These calculated values have been blurred a little, so none is exact

GeO2, +1 state of mobile interstitial Cu, rutile / approximate r2SCAN / energy barrier for diffusion (excluding formation) (along [0 0 1]) 0.03 eV
Si (Fd-3m), indium hopping via vacancies, diamond-cubic, on Si's site, paired with a vacancy of Si, charge -1 / approximate HSE06 (remark: In r2SCAN, at the lowest form, the triplet lies only +0.02 eV from the closed shell before it relaxes, and it has a path only in the smaller cell) / migration barrier (in all three dimensions) 2.42 eV